Estimates for ideal, clean interfaces

Pt₂Ge (10-10)/RuO₂ (100)
functional: surrogate r²SCAN+rVV10
work of separation (WoS): 1.58 J m⁻²

Fm-3m Co2MnSi(110) on Pm-3m PaIr3(100)
functional: surrogate r²SCAN+rVV10
work of separation (WoS): 4.51 J m⁻²

ScRh₃ (111)/Mo₅Si₃ (110)
functional: surrogate r²SCAN+rVV10
work of separation (WoS): 4.66 J m⁻²

ZrRh₃ (100)/Co₂FeSi (100)
functional: surrogate r²SCAN+rVV10
work of separation (WoS): 6.25 J m⁻²

Fe₃Al (110)/AlInP₂ (100) [zincblende (110)]
functional: surrogate r²SCAN+rVV10
remark: this method failed a lab check: work of separation
work of separation (WoS): 2.27 J m⁻²

NaTaO₃ (120) covered by Ir (001)
functional: surrogate r²SCAN+rVV10
remark: this method failed a lab check: a work of adhesion's change between two substrates
interfacial cleavage energy: 1.34 J m⁻²

Ti₅Al₂C₃ (0001)/PtSi (100)
functional: surrogate r²SCAN+rVV10
work of separation (WoS): 4.37 J m⁻²

hexagonal Co (10-10)/tetragonal YSi₂ (101)
functional: surrogate r²SCAN+rVV10
work of separation (WoS): 3.6 J m⁻²

P6/mmm SrPd5(11-21) on P6/mmm YSi2(10-11)
functional: surrogate r²SCAN+rVV10
work of separation (WoS): 3.12 J m⁻²

SrF₂ (111)/TlI (010)
functional: surrogate r²SCAN+rVV10
work of separation (WoS): 0.25 J m⁻²

Pm-3m NdB6(111) on Pm-3m Cu3Au(111)
functional: surrogate r²SCAN+rVV10
work of separation (WoS): 2.04 J m⁻²

Mg₄Ta₂O₉ (0001)/BeO (0001)A
functional: surrogate r²SCAN+rVV10
work of separation (WoS): 2.66 J m⁻²

Cmcm CrB(021) on Pbcn FeAl3Si2(110)
functional: surrogate r²SCAN+rVV10
work of separation (WoS): 4.66 J m⁻²

MgCl₂ (0001)/CaZn₂As₂ (0001)
functional: surrogate r²SCAN+rVV10
work of separation (WoS): 0.21 J m⁻²

Fm-3m Rh2P(111) on P42/mnm MnF2(110)
functional: surrogate r²SCAN+rVV10
remark: this method failed a lab check: work of separation
work of separation (WoS): 0.65 J m⁻²

TaO₂ (100)/ScAs (100)
functional: surrogate r²SCAN+rVV10
work of separation (WoS): 1.27 J m⁻²